Calculated results with some random noise added

| formula | space group | system | functional | remark | result |
|---|---|---|---|---|---|
| α-Al2O3 | - | Y_Al-V_Al pair | approximate HSE06 | Y_Al–v_Al(+2) can rearrange into a lower defect; the host may rearrange around Y_Al–v_Al(+2); Y_Al–v_Al(+1) can rearrange into a lower defect; the host may rearrange around Y_Al–v_Al(+1); Y_Al–v_Al can rearrange into a lower defect | location of ε(+2/+1) above the valence band edge 0.79 eV |
| bixbyite Y2O3 | - | F_O-Hf_Y pair | approximate HSE06 | - | transition level for +2/0 relative to the VBM 4.92 eV |
| hexagonal La2O3 | - | complex of one Zr atom in place of a host La atom and a vacancy left by a missing La atom at nearest-neighbour separation | approximate HSE06 | the host may rearrange around Zr_La–v_La(0) | 0/-2 level, VBM-referenced 2.16 eV |
| bixbyite In2O3 | Ia-3 | nearest-neighbour pair of Ti on the In sublattice and a single C atom replacing O | approximate HSE06 | the host may rearrange around C_O–Ti_In(+5); C_O–Ti_In(+5) may not be converged | +5/+2 thermodynamic level (from VBM) 1.73 eV |
| wurtzite AlN | P63mc | Hf at a site normally held by Al with the Hf-on-Al substitution as its nearest neighbour | approximate HSE06 | - | +1/0 thermodynamic level (from VBM) 4.38 eV |
| β-Ga2O3 | - | Cl occupying one O site and S occupying one O site on neighbouring sites | approximate HSE06 | - | transition level above valence band (+3/+1) 1.29 eV |
| 4H-SiC | P63mc | Cl_C-V_C pair | approximate HSE06 | Cl_C–v_C(+4) may not be converged | position of the +4/+3 level above the VBM -0.56 eV |
| wurtzite BeO | P63mc | nearest-neighbor pair of F at an O site and B on the Be site | approximate HSE06 | B_Be–F_O can rearrange into a lower defect | transition level above valence band (0/-1) 7.78 eV |
| polar orthorhombic HfO2 | - | Y substituting for Hf | approximate HSE06 | - | energy of the 0/-1 transition above the valence band top 0.35 eV |
| wurtzite GaN | P63mc | extra, interstitial N atom | approximate HSE06 | - | position of the 0/-1 level above the VBM 2.4 eV |
| Hf0.5Zr0.5O2 in hafnia's polar orthorhombic form, with Hf and Zr in alternate (001) planes | - | vacancy of Hf next to a vacancy of O | approximate HSE06 | the host may rearrange around v_Hf–v_O(+1); the host may rearrange around v_Hf–v_O(0) | ε(+1/0) referenced to the valence band edge 1.48 eV |
| beta-Si3N4 | P63/m | Ge_Si-Mg_Si pair | approximate HSE06 | - | 0/-1 level, VBM-referenced 0.13 eV |
| silicon | - | B in place of one Si atom beside an Al atom occupying a Si site | approximate HSE06 | Al_Si–B_Si(0) may not be converged | thermodynamic charge transition level (0/-1) from the valence band 0.24 eV |
| crystalline InGaZnO4, with Ga and Zn ordered in rows | - | N_O substitution next to tin on the gallium site | approximate HSE06 | the host may rearrange around N_O–Sn_Ga(+3) | thermodynamic +3/+1 level above the valence band 0.7 eV |
| low quartz (SiO2) | - | one Zr atom in place of a host Si atom directly beside Na at an interstitial site | approximate HSE06 | the host may rearrange around Zr_Si–Na_i(-1) | energy of the +1/-1 transition above the valence band top 6.12 eV |
| C | Fd-3m | nearest-neighbour pair of the Ge_C substitutional defect and B substituting for C | approximate HSE06 | - | ε(0/-1) referenced to the valence band edge 1.78 eV |
| bulk 2H-WSe2 | - | W vacancy | approximate HSE06 | - | transition level above valence band (0/-1) 0.32 eV |
| diamond-cubic Ge | Fd-3m | nearest-neighbour configuration of the Ge monovacancy and Sb occupying one Ge site | approximate HSE06 | - | 0/-1 charge-state transition energy above the VBM 0.08 eV |
| rutile SnO2 | P42/mnm | F_O-Zn_Sn complex | approximate HSE06 | - | ε(0/-1) referenced to the valence band edge 0.82 eV |
| zinc-blende GaP | - | complex of S substituting for P and a vacancy on the P site | approximate HSE06 | the host may rearrange around S_P–v_P(0); S_P–v_P can rearrange into a lower defect | energy of the +2/0 transition above the valence band top 0.07 eV |
| bulk 2H-WS2 | - | Mo_W-H_i pair | approximate HSE06 | - | (0/-1) level measured from the valence band maximum 1.31 eV |
| periclase (MgO) | - | interstitial hydrogen beside fluorine replacing an oxygen atom | approximate HSE06 | - | thermodynamic +2/0 level above the valence band 3.95 eV |
| zinc-blende AlAs | F-43m | O-on-As substitution next to the V_As defect | approximate HSE06 | the host may rearrange around O_As–v_As(+2); O_As–v_As can rearrange into a lower defect; at or just beyond a band edge in HSE06 | transition level above valence band (+4/+2) -0.42 eV |
| CaF2 | Fm-3m | lanthanum replacing a calcium atom next to a fluorine vacancy | approximate HSE06 | - | -1/-2 ionization level above the VBM 9.64 eV |
| α-SnO | - | vacant O site | approximate HSE06 | - | transition level above valence band (+2/0) 0.47 eV |
| cubic Sc2O3 | - | F on O's site next to Zr on Sc's site | approximate HSE06 | - | +1/0 thermodynamic level (from VBM) 4.95 eV |
| cubic CdTe | - | Na on Cd's site next to P on Te's site | approximate HSE06 | the host may rearrange around Na_Cd–P_Te(0); a lower state of Na_Cd–P_Te(0) may be missing | 0/-1 level, VBM-referenced 0.82 eV |
| rutile GeO2 | P42/mnm | H interstitial immediately neighbouring a single F atom replacing O | approximate HSE06 | at or just beyond a band edge in HSE06 | ε(+2/0) above the valence band maximum 3.64 eV |
| ZB GaAs | - | Sn_Ga-H_i complex | approximate HSE06 | - | E(+2/0) − E_VBM 0.75 eV |
| wurtzite ZnO | P63mc | complex of substitutional Na on the Zn site and S occupying one O site at nearest-neighbour separation | approximate HSE06 | Na_Zn–S_O(+5) can rearrange into a lower defect; the host may rearrange around Na_Zn–S_O(+5); Na_Zn–S_O(+5) may not be converged | energy of the +5/+3 transition above the valence band top 1.33 eV |
| bulk 2H-MoS2 | - | H interstitial in the first coordination shell of one Ti atom in place of a host Mo atom | approximate HSE06 | - | 0/-1 level relative to the VBM 0.31 eV |
| zinc-blende ZnS | - | V_Zn-V_Zn complex | approximate HSE06 | v_Zn–v_Zn(0) can rearrange into a lower defect; v_Zn–v_Zn can rearrange into a lower defect | E(0/-2) − E_VBM 1.24 eV |